compound & space group & theory & result \\
\hline
1L-Bi$_2$Te$_3$ on a MoSi$_2$ (110) electrode & - & ML-r²SCAN+rVV10 & work of adhesion W$_{adh}$ for rigid separation 1.14 J/m2 \\
RaCu9Al4 & I4/mcm & ML-r²SCAN & bulk modulus B 104 GPa \\